Machine-learning estimates, not calculations

We ran surrogate r²SCAN+rVV10 on Dy(0001) [P6<sub>3</sub>/mmc] on top of GeO<sub>2</sub>(10-10) [P3<sub>1</sub>21] (remark: this method failed a lab check: work of separation) and found that its work of separation is 4.32 J m⁻².
When LaPd<sub>3</sub>(111) [Pm-3m] on top of NiCl<sub>2</sub>(0001) [R-3m] is calculated with surrogate r²SCAN+rVV10 (remark: this method failed a lab check: work of separation), the work of separation is 0.52 J m⁻².
We ran surrogate r²SCAN+rVV10 on P63/m Nb3Se4(10-10) on I4/mcm Nb5Si3(110) and found that its work of separation is 1.9 J m⁻².
When Fm-3m RbCl(110) on F-43m Li2AgSb(110) is calculated with surrogate r²SCAN+rVV10, the work of separation is 0.58 J m⁻².
We ran surrogate r²SCAN+rVV10 on P6/mmm ThNi2(0001) on P-6m2 LiPd(10-11) and found that its work of separation is 2.83 J m⁻².
We ran surrogate r²SCAN+rVV10 on ScSb(100) [Fm-3m] on top of Zr<sub>3</sub>Te(110) [I-4] and found that its work of separation is 2.22 J m⁻².
We ran surrogate r²SCAN+rVV10 on C2221 Y3TaO7(010) on P6/mmm Li3N(10-10) and found that its work of separation is 1.9 J m⁻².
We ran surrogate r²SCAN+rVV10 on Fm-3m Ir(100) on Pnma PdGe(111) and found that its work of separation is 4.11 J m⁻².
When Fe<sub>3</sub>Al<sub>2</sub>Si<sub>4</sub>(001) [Cmcm] on top of Li<sub>3</sub>N(10-10) [P6/mmm] is calculated with surrogate r²SCAN+rVV10 (remark: this method failed a lab check: work of separation), the work of separation is 1.66 J m⁻².
We ran surrogate r²SCAN+rVV10 on TiIr<sub>3</sub>(100) [Pm-3m] on top of YScO<sub>3</sub>(100) [Pnma] (remark: this method failed a lab check: work of separation) and found that its work of separation is 2.25 J m⁻².
We ran surrogate r²SCAN+rVV10 on LaMg<sub>2</sub>(100) [Fd-3m] on top of Ta<sub>5</sub>N<sub>6</sub>(0001) [P6<sub>3</sub>/mcm] and found that its work of separation is 2.57 J m⁻².
When I4/mmm In(101) on P42/mnm RuO2(100) is calculated with surrogate r²SCAN+rVV10, the work of separation is 1.68 J m⁻².
We ran surrogate r²SCAN+rVV10 on InBi(001) [P4/nmm] on top of Nb<sub>2</sub>GaC(0001) [P6<sub>3</sub>/mmc] and found that its work of separation is 2.42 J m⁻².
When Mo<sub>5</sub>Si<sub>3</sub>(101) [I4/mcm] on top of Ta<sub>2</sub>C(0001) [P-3m1] is calculated with surrogate r²SCAN+rVV10, the work of separation is 4.95 J m⁻².
When Ca(001) on a FeB-structured TiSi(110) substrate is calculated with surrogate r²SCAN+rVV10 (remark: this method has passed no lab check, and failed one on pairs that react), the work of separation is 1.82 J m⁻².
When MoP(10-10) [P-6m2] on top of Pt(100) [Fm-3m] is calculated with surrogate r²SCAN+rVV10, the work of separation is 4.27 J m⁻².